Machine-learning estimates, not calculations

Crystal	Theory	Remark	Ideal work of separation [J/m2]
orthorhombic ScGe (111)/tetragonal AgInS2 (101) stack	ML-predicted r2SCAN+rVV10	this method failed a lab check: work of separation	1.1
orthorhombic RuB2 (001)/cubic Al (111) stack	ML-predicted r2SCAN+rVV10	-	4.1
baddeleyite-type ZrO2 (001) with a K (110) overlayer	ML-predicted r2SCAN+rVV10	this method failed a lab check: a work of adhesion's change between two substrates	0.7
orthorhombic Ni2Si (001)/cubic Al (111) stack	ML-predicted r2SCAN+rVV10	-	3.3
rhombohedral PtTe (0001)/cubic PbTe (111) stack	ML-predicted r2SCAN+rVV10	this method failed a lab check: work of separation	0.4
hexagonal Be (0001)/cubic SrTe (100) stack	ML-predicted r2SCAN+rVV10	this method failed a lab check: work of separation	0.7
Cmcm ZrSi2(010) on I4/mmm ZrH2(112)	ML-predicted r2SCAN+rVV10	-	2.7
cubic Co (100)/rhombohedral BaSnF6 (01-12) stack	ML-predicted r2SCAN+rVV10	this method failed a lab check: work of separation	0.4
cubic PdSb2 (110)/cubic Rh (111) stack	ML-predicted r2SCAN+rVV10	-	2.9
trigonal Ta2N (11-2-1)/orthorhombic CrB (010) stack	ML-predicted r2SCAN+rVV10	-	6
P4/mbm Nb3Si2(100) on P3121 GeO2(10-11)	ML-predicted r2SCAN+rVV10	this method failed a lab check: work of separation	2.9
cubic VH2 (111)/hexagonal Ti (0001) stack	ML-predicted r2SCAN+rVV10	-	4.2
cubic CoGa (110)/cubic Ag (100) stack	ML-predicted r2SCAN+rVV10	-	2.3
tetragonal Mo2B (001)/tetragonal TaRu (110) stack	ML-predicted r2SCAN+rVV10	-	5.4
hexagonal ThIr5 (10-10)/tetragonal V5Si3 (110) stack	ML-predicted r2SCAN+rVV10	-	5.2
tetragonal NbTe4 (111)/cubic YIr2 (111) stack	ML-predicted r2SCAN+rVV10	-	2.5
Pnma NdGaO3(100) on Pnma GdScO3(100)	ML-predicted r2SCAN+rVV10	-	3.2
tetragonal MnPt (101)/tetragonal SnO2 (101) stack	ML-predicted r2SCAN+rVV10	this method failed a lab check: work of separation	2.5
P63/mmc Ti2AlC(0001) on Cmcm ScGe(111)	ML-predicted r2SCAN+rVV10	-	3.3
tetragonal Ti2N (210)/hexagonal Tm (0001) stack	ML-predicted r2SCAN+rVV10	-	3.2
W (110) [Im-3m]/tetragonal Sn (101) stack	ML-predicted r2SCAN+rVV10	-	3
tetragonal NbP (001)/cubic Fe (110) stack	ML-predicted r2SCAN+rVV10	-	4.4
cubic Ta (110)/rhombohedral MgPdF6 (01-12) stack	ML-predicted r2SCAN+rVV10	this method failed a lab check: work of separation	5.8
cubic TiRu (111)/orthorhombic Ba2ZnSb2 (010) stack	ML-predicted r2SCAN+rVV10	this method failed a lab check: work of separation	1.8